Surrogate-model predictions:

ML-r2SCAN run on SrPb₂O₅ (010) (space group P-1), from the bulk band edges finished: ionisation energy = 6.26 eV